Surrogate-model predictions (not first-principles results):

## rhombohedral K₃AuS₂ (12-32) in #167
ML-r2SCAN results
surface formation energy: 0.31 J m⁻²

## amorphous TaTeSe (atomic ratio Ta:Te:Se = 16:40:44)
an ML model of a learned potential results
density ρ: 5.20 g/cc